Estimates, from a fitted model

Columns: ML-estimated compression modulus [GPa]; ML-estimated characteristic Debye temperature [K]
Fe2Be3Ge6O18 is 132 528
Mg0.975Al0.102Si0.8759Bi0.0461O2.974 is 153 743
NiCa2TeO6 is 151 489
hexagonal CoNbIrC (space group P63/mmc, #194) is 278 358
Yb0.2Tb0.8Te is 59 181
CsCuF4 is 23.5 198
Cs2CoSe2 is 18.7 132
Sr2ScPdO6 is 152 476
AgYGe is 93 336
CoBaSe3 is 41.3 199
Mg0.44Cs0.54Ca0.46Si2Sn0.56O6 is 100 518
Sn2H6S is 8.6 179
Cs0.9Rb0.1O3 is 16.3 155
EuAl9Fe2 is 91 445
LaSb12Ir4 is 106 255
Al2As is 69 354